Task: estimate the ML model of an optimally tuned hybrid with spin-orbit coupling result for trigonal Cd2GaAsTe2 in P3m1, no. 156.
Answer: estimated band gap 0.63 eV

Q: What does ML-hybrid DFT (HSE06) give for ScCrTeO6 in P-31c?
A: The estimated band gap is 4.30 eV.